Ba10In3CuAs10 (space group Cmce) was studied in ML-r²SCAN+rVV10, where its average electron effective mass equals 0.90 mₑ.
Within ML-DFT (r2SCAN), SrLaSnSbO7 (space group Imma) is found to have an average electron effective mass of 0.38 mₑ.
Within ML-DFT (r2SCAN), Y2InGa3O9 (space group P63cm) is found to have an average electron effective mass of 0.35 mₑ.
Within ML-r²SCAN+rVV10, C4H8Br4SSe (space group P-1) is found to have an average electron effective mass of 1.76 mₑ.
rubidium vanadium(III) pyrophosphate (RbVP2O7) (space group P21/c) was studied in ML-r²SCAN+U, where its average electron effective mass equals 11.9 mₑ.
ordered Rb1.5K0.5Po (space group P-4m2) was studied in ML-r²SCAN+rVV10, where its average electron effective mass equals 0.265 mₑ.
Within ML-r²SCAN+rVV10, LaY3Te6 (space group P21/m) is found to have an average electron effective mass of 0.60 mₑ.
LaMo(PO4)2 (space group P-3m1) was studied in ML-r²SCAN+U, where its average electron effective mass equals 10.3 mₑ.
C11H9ClN2 (space group P-1) was studied in ML-r²SCAN+rVV10, where its average electron effective mass equals 5.7 mₑ.
Na2La4Te4SeS2 (space group Imma) was studied in ML-r²SCAN+rVV10, where its average electron effective mass equals 0.53 mₑ.
Cs4KSiBiAs2 (space group P21/m) was studied in ML-DFT (r2SCAN), where its average electron effective mass equals 0.53 mₑ.
AlMo5O9 (space group P2/c) was studied in ML-r²SCAN+U, where its average electron effective mass equals 5.0 mₑ.